| Compound | Symmetry | Method | Resistivity at 300 K [μΩ cm] |
|---|---|---|---|
| ZnTh6Te2 | P-62m | ML-DFT (r2SCAN) | 69 |
| Ca2Cu3Ga4Si | P-4m2 | ML-DFT (r2SCAN) | 16.6 |